Values estimated by a neural network for real and hypothetical materials:

According to ML-r²SCAN, LaNiSb2 (P4/nmm, #129) has an intrinsic resistivity at 300 K of 78 μΩ·cm.